# Machine-learning estimates for materials that may not exist

According to ML-r2SCAN, melt-quenched amorphous Hf₀.₇Si₀.₃O₁.₆₀₇N₀.₂₆₂ (remark: a learned potential made the glass) has a static relative permittivity εr of 15.
According to ML-r²SCAN with HSE06 band edges, Cu on Si's site in Ac3CuSiS7 [P63] (in the growth that favours it most) (remark: further charges may be stable) has a defect formation energy E^f for a mid-gap Fermi level of 0.8 eV.
At the ML-r2SCAN level, BiAsO3 [Pna21] (remark: without LO-TO splitting) shows a highest-frequency Γ mode without LO–TO splitting of 738 cm⁻¹.
According to ML-r²SCAN+rVV10, monoclinic magnesium thiogallate [No. 12] (remark: without LO-TO splitting) has a highest-frequency Γ mode without LO–TO splitting of 431 cm⁻¹.